Estimates from a network trained on simulations for known or invented materials (not first-principles results)

HfTiRuRh (space group F-43m, no. 216)
functional: ML-r²SCAN
Drude plasma frequency: 4.74 eV

ScMnP (space group P4/nmm, no. 129), (1 0 1) face
functional: ML-r²SCAN
electron work function: 3.58 eV

Nb3Y on amorphous ZrO2 with 2 O/nm² between them
functional: ML-r²SCAN
remark: a learned potential made the glass; this method failed a lab check
metal gate effective work function: 3.59 eV

film of Fm-3m sodium chloride (100) on P63mc zinc oxide (11-20)
functional: ML-r²SCAN+rVV10 with HSE06 band edges
valence band step from ZnO to NaCl: -1.46 eV

amorphous Hf77Ni23 oxide
functional: ML-r²SCAN
remark: a learned potential made the glass
ε(0): 18.8

copper(111) on wurtzite-type beryllium oxide (11−20)
functional: ML-r²SCAN+rVV10
remark: this method failed a lab check
work of separation: 0.64 J m-2

Rb3CaGe2F9 (space group P-3m1, no. 164)
functional: ML-r²SCAN+rVV10
E_f: -2.96 eV atom⁻¹

SrSnUO6 (space group P312, no. 149)
functional: ML-r²SCAN
bulk modulus B: 91 GPa

CaTi2Ru5 (space group Immm, no. 71)
functional: ML-r²SCAN
Drude plasma frequency: 3.94 eV

RbCa2AlP3 (space group C2/m)
functional: ML-r²SCAN
E_f: -1.01 eV atom⁻¹

Y5Ge4Se14 (space group C2/m, no. 12), (0 0 1) face
functional: ML-r²SCAN
electron work function: 6.52 eV

a-Ti29.8Lu8.3Si1.6O30.1N30.1
functional: ML-r²SCAN+rVV10
remark: a learned potential made the glass
Young's modulus E: 150 GPa

IrSiS (space group P21), (001) surface
functional: ML-r²SCAN+rVV10
γ_surf: 1.42 J m-2

rhenium(0001) on antifluorite-type lithium oxide (110)
functional: ML-r²SCAN+rVV10 with HSE06 band edges
Schottky barrier height for electrons: 3.39 eV

Fm-3m lanthanum(100)/Fd-3m zinc gallate (100) contact
functional: ML-r²SCAN+rVV10 with HSE06 band edges
remark: this method failed a lab check
Schottky barrier height for electrons: 0.21 eV

CaHgP2O7 (space group P1)
functional: ML-r²SCAN
E_f: -2.34 eV atom⁻¹

a-As-S-Ge-Si-Se (32 at.% S, 21 at.% Ge, 6 at.% Si and 6 at.% Se, balance As)
functional: ML-r²SCAN+D3
remark: a learned potential made the glass
formation energy E_f: -0.12 eV atom⁻¹

Li9Sb3Se4S8 (space group Cm)
functional: ML-r²SCAN
remark: without LO-TO splitting
ω_max(Γ): 438 cm⁻¹

Ba4Mn9Fe3Ag4 (space group C2221)
functional: ML-LDA
shear modulus μ: 23.9 GPa

Mg2Pt2Al (space group C2/c), (001) surface
functional: ML-r²SCAN
electron work function: 3.94 eV

monolayer HfS2 on HfN(100)
functional: ML-r²SCAN+rVV10
Wad (unrelaxed): 1.98 J m-2

silver niobate/Sr0.5Pb0.5SnO3, pseudomorphic on CsNbO3(001)
functional: an ML model of a dielectric-dependent hybrid with spin–orbit coupling
remark: this method failed a lab check
conduction band step from AgNbO3 to Sr0.5Pb0.5SnO3: 0.94 eV

cobalt(0001) on molybdenum disilicide-type tungsten disilicide (110)
functional: ML-r²SCAN+rVV10
remark: this method failed a lab check
work of separation: 4.39 J m-2

MnGa2SSe3 (space group P1, no. 1)
functional: ML-r²SCAN+rVV10 and PBEsol+U
static εr: 9.7

Ba4AsP2 (space group R-3m, no. 166)
functional: ML-r²SCAN+rVV10
E_f: -1.18 eV atom⁻¹

P213 PtAl(110) deposited on P63/mmc scandium(0001)
functional: ML-r²SCAN+rVV10
remark: this method failed a lab check
work of separation: 3.76 J m-2

SrPdZn2 (space group R-3m, no. 166), (0001) face
functional: ML-PBEsol
γ_surf: 0.82 J m-2

TmTi3V4N8 (space group P2/m)
functional: ML-PBEsol
E_f: -1.56 eV atom⁻¹

MgS0.9375Se0.0625/In0.0625Ga0.9375As0.4375Sb0.5625, pseudomorphic on In0.75Al0.25As0.1875P0.8125(001)
functional: ML-HSE06 with spin–orbit coupling
remark: this method failed a lab check
conduction band step from MgS0.9375Se0.0625 to In0.0625Ga0.9375As0.4375Sb0.5625: -0.56 eV

GeTe4 (space group P-4, no. 81)
functional: ML-r²SCAN+rVV10
E_f: 0.02 eV atom⁻¹

Bi12SnO20 (space group I23, no. 197), (1 0 0) face, from the bulk band edges
functional: ML-r²SCAN
ionization potential: 5.44 eV

In0.25Ga0.75As/In0.125Ga0.875As0.8125P0.1875, pseudomorphic on Ge(110)
functional: ML-HSE06 with spin–orbit coupling
remark: this method failed a lab check
valence band step from In0.125Ga0.875As0.8125P0.1875 to In0.25Ga0.75As: 0.18 eV